amorphous H30Sb38Co22O10 at 2.102 g/cm³ / ML-DFT (r2SCAN) (remark: a learned potential made the glass) / static dielectric constant ε$_{0}$: 19.9
glassy La$_{22.9}$B$_{21.2}$O$_{35.2}$N$_{20.7}$ / ML-DFT (r2SCAN) (remark: a learned potential made the glass) / static dielectric constant ε$_{0}$: 18.5
glassy Al-Ge-Ca-O (cation ratio Al:Ge:Ca = 42:33:25) / ML-DFT (r2SCAN) (remark: a learned potential made the glass) / static dielectric constant ε$_{0}$: 9.2
amorphous Te82Bi18 oxide / ML-DFT (r2SCAN) (remark: a learned potential made the glass) / static dielectric constant ε$_{0}$: 24.1
amorphous Sr53La47 oxide / ML-DFT (r2SCAN) (remark: a learned potential made the glass) / static dielectric constant ε$_{0}$: 18.7
glassy (Ge$_{0.71}$Si$_{0.29}$)O$_{2}$ / ML-DFT (r2SCAN) (remark: a learned potential made the glass) / static dielectric constant ε$_{0}$: 5.00
glassy Al-Ti-O (cation ratio Al:Ti = 66:34) / ML-DFT (r2SCAN) (remark: a learned potential made the glass) / static dielectric constant ε$_{0}$: 14.1
glassy In-Ga-Zn-Hf-O (cation ratio In:Ga:Zn:Hf = 35:30:26:9) / ML-DFT (r2SCAN) (remark: a learned potential made the glass) / static dielectric constant ε$_{0}$: 14.6
amorphous Ta55La45 oxide / ML-DFT (r2SCAN) (remark: a learned potential made the glass) / static dielectric constant ε$_{0}$: 20.7
glassy Zn-Hf-Bi-O (cation ratio Zn:Hf:Bi = 45:28:27) / ML-DFT (r2SCAN) (remark: a learned potential made the glass) / static dielectric constant ε$_{0}$: 20.0
glassy germanium-tellurium-selenium (18 at.% Ge, 74 at.% Te and 8 at.% Se) / ML-DFT (r2SCAN) (remark: a learned potential made the glass) / static dielectric constant ε$_{0}$: 26.9
glassy (B$_{0.73}$La$_{0.27}$)$_{2}$O$_{3}$ / ML-DFT (r2SCAN) (remark: a learned potential made the glass) / static dielectric constant ε$_{0}$: 9.7
glassy B-Si-Ca-O (cation ratio B:Si:Ca = 50:31:19) / ML-DFT (r2SCAN) (remark: a learned potential made the glass) / static dielectric constant ε$_{0}$: 5.59
glassy arsenic-antimony-selenium (14 at.% As, 24 at.% Sb and 62 at.% Se) / ML-DFT (r2SCAN) (remark: a learned potential made the glass) / static dielectric constant ε$_{0}$: 20.4
glassy Sn-In-Ga-Zn-O (cation ratio Sn:In:Ga:Zn = 64:16:13:7) / ML-DFT (r2SCAN) (remark: a learned potential made the glass) / static dielectric constant ε$_{0}$: 14.6
amorphous W58In42 oxide / ML-DFT (r2SCAN) (remark: a learned potential made the glass) / static dielectric constant ε$_{0}$: 11.8
glassy germanium-arsenic-selenium-sulfur (22 at.% Ge, 22 at.% As, 31 at.% Se and 25 at.% S) / ML-DFT (r2SCAN) (remark: a learned potential made the glass) / static dielectric constant ε$_{0}$: 9.0
amorphous Ge45Ta21Si19In15 oxide / ML-DFT (r2SCAN) (remark: a learned potential made the glass) / static dielectric constant ε$_{0}$: 8.7
amorphous Ti52Ge38Zr10 oxide / ML-DFT (r2SCAN) (remark: a learned potential made the glass) / static dielectric constant ε$_{0}$: 16.2
amorphous Hf72Al22Mo6 oxide / ML-DFT (r2SCAN) (remark: a learned potential made the glass) / static dielectric constant ε$_{0}$: 17.0
glassy Si$_{30.5}$Zr$_{10.7}$O$_{11.2}$N$_{47.6}$ / ML-DFT (r2SCAN) (remark: a learned potential made the glass) / static dielectric constant ε$_{0}$: 12.6
glassy Ti-doped Nb$_{2}$O$_{5}$ (7 cation % Ti) / ML-DFT (r2SCAN) (remark: a learned potential made the glass) / static dielectric constant ε$_{0}$: 25.0
glassy Zr-Sn-W-O (cation ratio Zr:Sn:W = 49:38:13) / ML-DFT (r2SCAN) (remark: a learned potential made the glass) / static dielectric constant ε$_{0}$: 17.8
glassy germanium-arsenic-sulfur (23 at.% Ge, 11 at.% As and 66 at.% S) / ML-DFT (r2SCAN) (remark: a learned potential made the glass) / static dielectric constant ε$_{0}$: 6.35
amorphous Si58Fe24Ti18 oxide / ML-DFT (r2SCAN) (remark: a learned potential made the glass) / static dielectric constant ε$_{0}$: 6.76
amorphous Ga83W17 oxynitride with 77% N / ML-DFT (r2SCAN) (remark: a learned potential made the glass) / static dielectric constant ε$_{0}$: 14.0
glassy indium-selenium (59 at.% In and 41 at.% Se) / ML-DFT (r2SCAN) (remark: a learned potential made the glass) / static dielectric constant ε$_{0}$: 28.2
glassy Si/In-doped SnO$_{2}$ (9 cation % Si and 5 cation % In) / ML-DFT (r2SCAN) (remark: a learned potential made the glass) / static dielectric constant ε$_{0}$: 13.9
amorphous N65Sr24B11 oxynitride with 47% N / ML-DFT (r2SCAN) (remark: a learned potential made the glass) / static dielectric constant ε$_{0}$: 8.5
glassy La-doped BaO (12 cation % La) / ML-DFT (r2SCAN) (remark: a learned potential made the glass) / static dielectric constant ε$_{0}$: 18.3
amorphous Sb oxynitride with 64% N / ML-DFT (r2SCAN) (remark: a learned potential made the glass) / static dielectric constant ε$_{0}$: 25.1
glassy Hf/Ti-doped Al$_{2}$O$_{3}$ (6 cation % Hf and 5 cation % Ti) / ML-DFT (r2SCAN) (remark: a learned potential made the glass) / static dielectric constant ε$_{0}$: 9.8